Estimates, from a fitted model

ML-estimated highest phonon frequency [cm-1]:
Na4Mg3Be7P8 | 568
NdCuSi2 | 379
As2 Bi1 Cu1 Se6 | 262
Fe1 O8 P2 Pr1 | 1170
F3 Ge3 P1 S4 | 707
Cs1 F4 Sm1 | 406
Eu0.073Gd0.657Er0.02Sc0.15VIn0.1O4 | 916
Co1 I3 O9 | 855